A machine-learned model estimated all of the following values to approximate the stated functional; they are not calculations or measurements. Some random noise has been added.

The predicted interstitial detachment energy (cost of moving the added interstitial far from the cluster, all species neutral) for a single S interstitial held at a vacancy decorated with three S on adjacent substitutional sites in diamond cubic Si (Fd$\bar{3}$m), using ML-DFT-HSE06, is 2.2 eV.
The binding energy of the added interstitial obtained with ML-DFT-HSE06 for Al at an interstitial site bound to a monovacancy with four B substituted in its first shell in Si (remark: all defects neutral) is 4.8 eV.
The ML-DFT-HSE06 pair binding energy for neutral defects (energy released on pairing) for a pair made of Cu at an interstitial site and Mo at an interstitial site in cubic ZnSe is 0.89 eV.
For reference, the ML-DFT-HSE06 pairing energy for neutral defects (> 0 is attractive) for a Se-for-O substitution next to a C-for-O substitution in alpha-Al2O3 (R-3c) is 1.5 eV.
ML-DFT-r2SCAN predicts the best-site segregation energy for B at a site normally held by Si placed at the dizirconium silicide (relaxed from COD 2310931)-on-SiGe (110) interface (remark: an idealized interface) to be about -0.86 eV.
In this work, the binding energy (positive if they attract) (between neutral defects) for a complex of copper substituting for lanthanum and interstitial oxygen (Cu_La–O_i) in A-La2O3 at the ML-DFT-HSE06 level is -0.4 eV.
For interstitial W placed at the calcium-on-silicon (001) interface (remark: an idealized interface), the solute segregation energy (energy with the dopant at its preferred interface site less that with it in the semiconductor) expected from ML-DFT-r2SCAN is -2.13 eV.
What does ML-DFT-r2SCAN give for the bulk-to-interface segregation energy of interstitial Sc at the junction of lanthanum (fcc) and SiGe (001) (remark: an idealized interface)? -2.4 eV.
For P on a host lattice site at the interface between Er2Pt (relaxed from COD 1524412) and silicon (001) (remark: an idealized interface), the segregation energy per atom (most stable interface position minus a position inside the semiconductor) at the ML-DFT-r2SCAN level of theory is -1.58 eV.
In the ML-DFT-HSE06 description of the As–Zr complex (As(Ge)–Zr(Ge)) in zinc blende Si0.5Ge0.5 (an ordered alloy), the pairing energy (neutral pair from neutral constituents, positive = bound) is 0.9 eV.
The ML-DFT-HSE06 value of the Eb (neutral pair from neutral constituents, energy released on pairing) for the Mo_i-Sc_Si complex in hafnon (hafnium silicate) is 6.3 eV.
The entry for B occupying one Si site at the interface between TiNi2Ga and silicon (001) (remark: an idealized interface) records the ML-DFT-r2SCAN segregation energy (best interface site versus semiconductor bulk, negative values favour pile-up) as -1.1 eV.
For a single Mo interstitial at the boundary between silicon (001) and a film of zinc (remark: an idealized interface), we find the ML-DFT-r2SCAN segregation energy (dopant energy at the best interface site minus that inside the semiconductor) to be -0.7 eV.
